Machine-learning estimates, not calculations

Compound  Functional  Remark  Work of separation per unit area [J/m^2]
R-3m PtCoO2(0001) on C2/c Cu6Sn5(100)  ML-r2SCAN+rVV10  -  4.2
chalcopyrite CaGeN2(001) with a tetragonal Mo2B(101) overlayer  ML-r2SCAN+rVV10  this method failed a lab check: work of separation  2.98
orthorhombic Bi2SiO5(110) with a cubic KMgF3(110) overlayer  ML-r2SCAN+rVV10  -  0.67
Fm-3m PbS(110) on Fd-3m Gd2Ti2O7(110)  ML-r2SCAN+rVV10  -  0.54